Surrogate-model predictions

formula & space group & case & functional & result \\
\hline
rock-salt MgO & - & Cd on Mg's site next to F on O's site & surrogate HSE06 & binding energy (positive if they attract) (Fermi level at the conduction band's bottom) 1.18 eV \\
zinc-blende ZnS & F-43m & Re atom occupying a Zn site next to Sc on the Zn site & ML-predicted HSE06 & Fermi-level-dependent binding energy at mid-gap -0.2 eV \\
wurtzite AlN & P63mc & Ti on Al's site next to interstitial Na & ML-predicted HSE06 & binding energy for Ti_Al(-1) + Na_i(+1) → Ti_Al–Na_i(0) 1.14 eV \\
monoclinic ZrO2 & P21/c & nearest-neighbor pair of Sr at a Zr site and Sb at a Zr site & ML-estimated HSE06 & association energy for Sb_Zr(-1) + Sr_Zr(-2) → Sb_Zr–Sr_Zr(-3) -0.16 eV \\